Machine-learning estimates, not calculations

ML-predicted r²SCAN+rVV10 gives a CsCl-type YbIn (100)/cubic CaO (100) junction (remark: this method failed a lab check: work of separation) a work of separation of 0.8 J/m².
ML-predicted r²SCAN+rVV10 predicts that an anti-ThCr2Si2-type La2BiO2 (103)/tetragonal MnIr (101) junction has a work of separation of 1.82 J/m².
ML-predicted r²SCAN+rVV10 gives a tetragonal Sn (100)/tetragonal Cu2HgSiTe4 (110) junction (remark: this method failed a lab check: work of separation) a work of separation of 0.66 J/m².
ML-predicted r²SCAN+rVV10 gives La (111)/CuAl2-structured Ni2B (101) (remark: this method has passed no lab check, and failed one on pairs that react) a work of separation of 3.65 J/m².
ML-predicted r²SCAN+rVV10 predicts that a cubic BAs (111)B/loellingite FeAs2 (010) junction has a work of separation of 1.33 J/m².
ML-predicted r²SCAN+rVV10 predicts that Fd-3m Si(100) on I4/mcm AgAuF4(100) has a work of separation of 3.85 J/m².
ML-predicted r²SCAN+rVV10 predicts that a Cu3Au-type PaIr3 (100)/4H SiC (11-20) junction (remark: this method failed a lab check: work of separation) has a work of separation of 3.82 J/m².
ML-predicted r²SCAN+rVV10 gives a cubic Na2S (111)/rhombohedral Al2O3 (01-12) junction a work of separation of 0.54 J/m².
ML-predicted r²SCAN+rVV10 gives a hexagonal Ni3N (10-11)/chalcopyrite MgGeP2 (001) junction (remark: this method failed a lab check: work of separation) a work of separation of 3.46 J/m².
ML-predicted r²SCAN+rVV10 predicts that Fm-3m Ca(110) on P21/c MoO2(010) has a work of separation of 2.57 J/m².
ML-predicted r²SCAN+rVV10 gives P42/mnm MoO2(101) on P63/mmc Ti3AlC2(0001) a work of separation of 4.35 J/m².
ML-predicted r²SCAN+rVV10 gives P63/mmc Tc(0001) on I4/mmm TiH2(101) a work of separation of 3.55 J/m².
ML-predicted r²SCAN+rVV10 predicts that a hexagonal NbSe2 (0001)/tetragonal Cs2HgO2 (001) junction (remark: this method failed a lab check: work of separation) has a work of separation of 0.36 J/m².
ML-predicted r²SCAN+rVV10 gives I4/mcm TiSb2(110) on Fm-3m CoSi2(111) a work of separation of 2.03 J/m².
ML-predicted r²SCAN+rVV10 predicts that a cubic CdSe (110)/cubic RbGeI3 (110) junction has a work of separation of 0.25 J/m².
ML-predicted r²SCAN+rVV10 predicts that a tetragonal MoSi2 (001)/hexagonal CdSe (11-20) junction (remark: this method failed a lab check: work of separation) has a work of separation of 0.93 J/m².
ML-predicted r²SCAN+rVV10 gives Hf (0001)/α-MoB-structured WB (110) (remark: this method has passed no lab check, and failed one on pairs that react) a work of separation of 4.81 J/m².
ML-predicted r²SCAN+rVV10 gives a rhombohedral CaCO3 (10-14)/orthorhombic Ta3N5 (001) junction a work of separation of 1.26 J/m².
ML-predicted r²SCAN+rVV10 predicts that a tetragonal ZnF2 (100)/cubic antiperovskite Ca3PN (100) junction has a work of separation of 2.05 J/m².
ML-predicted r²SCAN+rVV10 predicts that Pt (111)/anti-rutile-structured Ti2N (101) (remark: this method has passed no lab check, and failed one on pairs that react) has a work of separation of 4.55 J/m².
ML-predicted r²SCAN+rVV10 predicts that a cubic ZrMo2 (100)/TaN (10-11) [P-62m] junction has a work of separation of 4.25 J/m².
ML-predicted r²SCAN+rVV10 gives W(110) on B-ended TaB2(0001) (aluminium diboride structure) (remark: this method has passed no lab check, and failed one on pairs that react) a work of separation of 4.97 J/m².
ML-predicted r²SCAN+rVV10 predicts that a cubic NbC (100)/cubic ScPd3 (100) junction has a work of separation of 2.47 J/m².
ML-predicted r²SCAN+rVV10 gives a pyrite-type CuS2 (110)/trigonal CaI2 (0001) junction (remark: this method failed a lab check: work of separation) a work of separation of 0.18 J/m².
ML-predicted r²SCAN+rVV10 gives TiAl (101)/GeO2 (0001) (quartz type) (remark: this method failed a lab check: a work of adhesion's change between two substrates) a work of separation of 1.34 J/m².
ML-predicted r²SCAN+rVV10 gives a B20 PdGa (110)/hexagonal Ti (10-10) junction a work of separation of 3.83 J/m².
ML-predicted r²SCAN+rVV10 predicts that a hexagonal WC (10-10)/cubic CoAl (110) junction has a work of separation of 4.64 J/m².
ML-predicted r²SCAN+rVV10 predicts that a monoclinic ZrTe3 (001)/orthorhombic V2B3 (111) junction has a work of separation of 1.03 J/m².
ML-predicted r²SCAN+rVV10 predicts that a tetragonal Hf2Ge (112)/hexagonal HfB2 (0001) junction has a work of separation of 4.97 J/m².
ML-predicted r²SCAN+rVV10 gives a pyrite-type PdSb2 (100)/tetragonal Sr2Nb5O9 (001) junction a work of separation of 1.12 J/m².
ML-predicted r²SCAN+rVV10 predicts that an ε-GaSe (0001)/rhombohedral Y6WO12 (10-11) junction has a work of separation of 0.33 J/m².
ML-predicted r²SCAN+rVV10 predicts that an orthorhombic Ru5Si3 (100)/trigonal AgScSe2 (10-10) junction (remark: this method failed a lab check: work of separation) has a work of separation of 2.35 J/m².